Neither calculated nor measured, every value below is a machine-learned model's estimate of what the named method would find. Some random noise has been added.

The ML-predicted HSE06 number for the binding energy of the complex for neutral defects (> 0 is attractive) of interstitial Au paired with interstitial Ta in diamond-cubic germanium is about 1.3 eV.
ML-predicted r2SCAN segregation energy (energy change on moving the dopant from inside the semiconductor to its most stable interface site) for a single molybdenum interstitial at the Si(111) face beneath a layer of ZrCu5 (relaxed from COD 1524372) (remark: an idealized interface): -2.2 eV.
The work of separation (relaxed, with the impurity staying on whichever surface gives the lower energy) for Ni(001) on TiO2-terminated BaTiO3(001) with an amount of sulfur equivalent to 1/2 ML where the two meet (remark: not checked against measurements), according to ML-predicted r2SCAN, is 0.1 J m-2.
Using ML-predicted HSE06, we find that the binding energy of the complex (neutral defects, positive if bound) for a complex of a Zr interstitial defect and a Co interstitial defect in rhombohedral lanthanum aluminum oxide (R-3c, #167) is about 1.20 eV.
For nickel at an interstitial site where amorphous Al0.9Mg0.1O1.45 meets SiGe(001) (remark: an idealized interface; a learned potential made the glass), we find the ML-predicted r2SCAN minimum segregation energy (interface minus semiconductor interior, at the most favourable site) to be -0.17 eV.
The entry for manganese at an interstitial site located at the Ge(110)/TaC boundary (remark: an idealized interface) records the ML-predicted r2SCAN segregation energy (minimum dopant energy over interface sites minus its energy within the semiconductor) as -3.6 eV.
According to ML-predicted r2SCAN, the relaxed interfacial work of separation for the Cr(110)/Ta2C(01-11) boundary decorated with nitrogen at a coverage of 1/3 ML (remark: not checked against measurements) equals 3.9 J m-2.
What does ML-predicted HSE06 give for the pairing energy for neutral pair from neutral constituents (positive if bound) of a rhenium dopant on a gallium site neighboring vanadium in an interstitial position in IGZO (InGaZnO₄) (P2/m, No. 10, ordered alloy structure)? 1.38 eV.
At the ML-predicted HSE06 level, the vacancy-dopant cluster binding energy (amount by which the neutral cluster lies below all its isolated neutral parts) for a vacancy decorated with three Bi and one As on adjacent substitutional sites in diamond-cubic Ge (Fd-3m, No. 227) is 6.0 eV.
Entry for the Nb(110)/Nb2O5(111) interface with hydrogen at 12.9 atoms per nm² (remark: this method failed a lab check: a work of adhesion's change between two substrates): ML-predicted r²SCAN+rVV10 relaxed adhesion energy (work per area to split the interface, minimized over which surface keeps the impurity) = about 1.3 J m-2.
When the molybdenum-scandium pair (Moᵢ–Scᵢ) in zinc-blende ZnS is treated with ML-predicted HSE06, the binding energy (positive if they attract) (between neutral defects) is 1.96 eV.
For the Rh(111)/α-silicon nitride-type Si3N4(0001) junction incorporating magnesium impurities at 7.7e14 cm⁻² (remark: this method failed its lab check), the relaxed work of adhesion expected from ML-predicted r²SCAN+rVV10 is 2.5 J m-2.
